Machine-learning estimates, not calculations

- MoO₂(001) [P4₂/mnm] grown on YSb(100) [Fm3̄m]: ML-r2SCAN+rVV10 work of separation 1.28 J m-2
- Pm-3m Ni3Si(110) on R32 Ni3Se2(10-11): ML-r2SCAN+rVV10 work of separation 2.51 J m-2
- Au(001) coating on TiSi₂(111) (C49 structure): ML-r2SCAN+rVV10 (remark: this method has passed no lab check, and failed one on pairs that react) work of separation 2.25 J m-2
- P-3m1 SnS2(0001) on P21/c PrCuS2(001): ML-r2SCAN+rVV10 work of separation 0.32 J m-2